{"compound": "Zn2Mo3O8", "space_group": "P63mc", "system": "temperature: 300", "method": "ML-DFT-r2SCAN", "mean lattice thermal conductivity with one isotope of each element at 300 K by the Boltzmann equation in r2SCAN [W/(m K)]": 11}
{"compound": "Y₅Te₇(31-1) surface", "space_group": "C2/m", "method": "ML-r2SCAN+rVV10", "work function [eV]": 3.6}